# Neural-network predictions for real and hypothetical materials (not simulated directly)

Task: estimate the ML-r²SCAN+rVV10 with HSE06 band edges result for SrTa2O6 (100) on a MoSe2 (0001) substrate.
Answer: valence band offset of SrTa2O6 with respect to MoSe2 -2.75 eV

Task: estimate the ML-r²SCAN+rVV10 with HSE06 band edges result for Pm-3m LaAlO3(110) on F-43m GaAs(100).
Answer: valence band offset of LaAlO3 with respect to GaAs -3.62 eV

Task: estimate the ML-r²SCAN+rVV10 with HSE06 band edges result for Ta3N5 (001) on a Nb2O5 (100) substrate.
Answer: valence band offset of Ta3N5 with respect to Nb2O5 2.29 eV

Task: estimate the ML-r²SCAN+rVV10 with HSE06 band edges result for Pmmm KAuO2(011) on Pnma LaRhO3(100).
Answer: valence band offset of KAuO2 with respect to LaRhO3 -1.11 eV

Q: What does ML-r²SCAN+rVV10 with HSE06 band edges give for Sb2Te2Se (0001) on a MnS (100) substrate?
A: The valence band offset of Sb2Te2Se with respect to MnS is 0.36 eV.

Q: What does ML-r²SCAN+rVV10 with HSE06 band edges give for ThO2 (110) on a CdZnTe2 (100) [zincblende (110)] substrate, lattice match 2?
A: The valence band offset of ThO2 with respect to CdZnTe2 is -2.44 eV.

Q: What does ML-r²SCAN+rVV10 with HSE06 band edges give for Xe (111) on a cubic SrZrO3 (110) substrate?
A: The valence band offset of Xe with respect to SrZrO3 is -1.35 eV.

Task: estimate the ML-r²SCAN+rVV10 with HSE06 band edges result for F-43m GaN(110) on P63/mmc MoS2(0001).
Answer: valence band offset of GaN with respect to MoS2 -0.76 eV

Task: estimate the ML-r²SCAN+rVV10 with HSE06 band edges result for KTaO3 (110) on a CuGaS2 (110) substrate.
Answer: valence band offset of KTaO3 with respect to CuGaS2 -2.90 eV

Task: estimate the ML-r²SCAN+rVV10 with HSE06 band edges result for AlInAs2 (100) [zincblende (110)] on a Te4O9 (0001) substrate.
Answer: valence band offset of AlInAs2 with respect to Te4O9 2.55 eV

Q: What does ML-r²SCAN+rVV10 with HSE06 band edges give for Bi2Al4O9 (100) on an Ag3PO4 (110) substrate?
A: The valence band offset of Bi2Al4O9 with respect to Ag3PO4 is -0.69 eV.

Q: What does ML-r²SCAN+rVV10 with HSE06 band edges give for SrTiO3 (110) on a cubic CdSe (110) substrate?
A: The valence band offset of SrTiO3 with respect to CdSe is -1.62 eV.

Task: estimate the ML-r²SCAN+rVV10 with HSE06 band edges result for GeAsSe (001) on an InGaSb2 (100) [zincblende (110)] substrate.
Answer: valence band offset of GeAsSe with respect to InGaSb2 -1.49 eV

Task: estimate the ML-r²SCAN+rVV10 with HSE06 band edges result for BiOCl (001) on a Te2SO7 (010) substrate.
Answer: valence band offset of BiOCl with respect to Te2SO7 1.26 eV

Task: estimate the ML-r²SCAN+rVV10 with HSE06 band edges result for KLaTe2 (10-14) on a K2HgO2 (001) substrate, lattice match 2.
Answer: valence band offset of KLaTe2 with respect to K2HgO2 1.61 eV

Task: estimate the ML-r²SCAN+rVV10 with HSE06 band edges result for KMgF3 (100) on an AgCl (110) substrate.
Answer: valence band offset of KMgF3 with respect to AgCl -3.41 eV

Task: estimate the ML-r²SCAN+rVV10 with HSE06 band edges result for TlSbTe2 (0001) on a LaCuOS (001) substrate.
Answer: valence band offset of TlSbTe2 with respect to LaCuOS 0.42 eV

Q: What does ML-r²SCAN+rVV10 with HSE06 band edges give for RbNdSe2 (10-14) on a cubic SrZrO3 (100) substrate, lattice match 2 (remark: 4f levels left out)?
A: The valence band offset of RbNdSe2 with respect to SrZrO3 is 1.95 eV.

Q: What does ML-r²SCAN+rVV10 with HSE06 band edges give for Cmc21 Bi2SiO5(100) on P63/mmc MoS2(0001)?
A: The valence band offset of Bi2SiO5 with respect to MoS2 is -1.99 eV.

Task: estimate the ML-r²SCAN+rVV10 with HSE06 band edges result for I-42d AgInSe2(110) on P6322 BaAl2O4(10-10), fit 2.
Answer: valence band offset of AgInSe2 with respect to BaAl2O4 2.42 eV

Q: What does ML-r²SCAN+rVV10 with HSE06 band edges give for Bi2Se3 (0001) on an As2S3 (010) substrate?
A: The valence band offset of Bi2Se3 with respect to As2S3 is 0.38 eV.

Q: What does ML-r²SCAN+rVV10 with HSE06 band edges give for CaPtO3 (011) on a Cr2O3 (01-12) substrate?
A: The valence band offset of CaPtO3 with respect to Cr2O3 is 0.58 eV.

Task: estimate the ML-r²SCAN+rVV10 with HSE06 band edges result for BaF2 (111) on a ThOSe (001) substrate.
Answer: valence band offset of BaF2 with respect to ThOSe -4.12 eV

Q: What does ML-r²SCAN+rVV10 with HSE06 band edges give for BaSrTi2O6 (100) [perovskite (110)] on a BaSrTi2O6 (110) [perovskite (100)] substrate?
A: The valence band offset of the film with respect to the substrate is 0.06 eV.